Estimates for ideal, clean interfaces

Task: estimate the ML-predicted r2SCAN+rVV10 result for the orthorhombic MoO3(100)/orthorhombic YScO3(100) interface.
Answer: W_sep 0.63 J m⁻²

Task: estimate the ML-predicted r2SCAN+rVV10 result for the cubic Rh(100)/tetragonal InGaAs2(100) [zincblende (110)] interface (remark: this method failed a lab check: work of separation).
Answer: W_sep 3.23 J m⁻²

Q: What does ML-predicted r2SCAN+rVV10 give for I-43d Y2C3(110) on I4/mcm KInTe2(110) (remark: this method failed a lab check: work of separation)?
A: The W_sep is 1.79 J m⁻².

Task: estimate the ML-predicted r2SCAN+rVV10 result for I41/amd Sn(110) on Pm-3m ScF3(100) (remark: this method failed a lab check: work of separation).
Answer: W_sep 0.44 J m⁻²

Q: What does ML-predicted r2SCAN+rVV10 give for the trigonal Ta2N(10-10)/cubic Au(111) interface?
A: The W_sep is 3.13 J m⁻².

Q: What does ML-predicted r2SCAN+rVV10 give for Pm-3m ZrRu(100) on Cmcm SrSn(111)?
A: The W_sep is 3.12 J m⁻².

Task: estimate the ML-predicted r2SCAN+rVV10 result for Pm-3m YZn(100) on P63/mmc AgCoO2(0001) (remark: this method failed a lab check: work of separation).
Answer: W_sep 3.46 J m⁻²

Q: What does ML-predicted r2SCAN+rVV10 give for Fm-3m LuN(100) on P-3m1 BaMg2Sb2(0001)?
A: The W_sep is 0.97 J m⁻².